Estimates, from a fitted model

# ML-estimated Debye temperature [K]; ML-estimated formation enthalpy [eV/atom]; ML-estimated atomic volume [Å³]
ReSO = 421, -1.0, 13.84
Cs4HF5 = 164, -2.7, 23.3
Yb0.6La0.4Zn2Sb2 = 208, -0.57, 25.5
Pd2Ti4O = 312, -1.2, 14.12
MnNiSb3 = 240, -0.21, 21.0
Pt0.1Ru0.9 = 494, -0.01, 13.77
TbNi3Ge = 315, -0.59, 14.66
Ba0.85Ir4Eu0.1As11.9 [Im-3] = 299, -0.55, 19.15
CeIn0.06Sn2.94 = 213, -0.60, 26.3
Ge3Rh5 = 324, -0.52, 14.03
Fe2.83Ni0.17P = 401, -0.37, 11.54
RbEu2As9Se16 = 172, -0.52, 26.8
RhC2 [Pmmn] = 526, 0.31, 9.93
SrCdPd4 [F-43m] = 251, -0.51, 18.57
Ti3In0.7Ga0.3 = 376, -0.24, 17.66
NdSn0.85In0.15Pt = 236, -1.1, 22.6
Te2Pd3Au = 176, -0.31, 18.74
NbBP = 637, -0.9, 12.30
LaSi2Ir3 = 376, -0.9, 16.57
Sr2ZnP2 = 314, -1.0, 25.5
Ba3TiSiO7 = 362, -3.3, 15.87
Tm5Fe4Ge14 = 308, -0.49, 17.57
ErAgMg = 206, -0.27, 23.0
SiW3 = 435, -0.13, 14.74
Sr2Ti2P2OF2 = 353, -2.6, 17.01
NbH9N3F5 = 340, -1.3, 8.86
Tl2Co3 = 209, 0.22, 16.11
Sr3Co4Sn13 = 243, -0.33, 22.9
ZnSc3O [Pm-3m] = 504, -1.5, 16.58
SrAs2MoHg = 209, -0.57, 22.9
LaIn2Cu3 = 252, -0.31, 19.00
LiMn0.9Zn0.1VO4 = 490, -2.4, 11.44